Compound & Theory & Equilibrium interface separation d$_{eq}$ [Å] \\
\hline
NiAl(110) coating on NaF(110) & ML-r2SCAN+rVV10 & 2.30 \\
Re(0001) coating on CaF$_{2}$(110) & ML-r2SCAN+rVV10 & 2.43 \\
Ag(001) coating on Ti-terminated TiB$_{2}$(0001) & ML-r2SCAN+rVV10 & 2.31 \\
Au(111) on Si-ended Ti3SiC2(0001) (312 MAX structure) & ML-r2SCAN+rVV10 & 2.03 \\
Rh(001) coating on LaOBr(001) & ML-r2SCAN+rVV10 & 2.34 \\
W(110) coating on corundum-structured Ga$_{2}$O$_{3}$(01$\bar{1}$2) & ML-r2SCAN+rVV10 & 1.66 \\
Li(110) on Li2O(110) (antifluorite structure) & ML-r2SCAN+rVV10 & 2.06 \\
Pb(001) coating on CaF$_{2}$(110) & ML-r2SCAN+rVV10 & 3.09 \\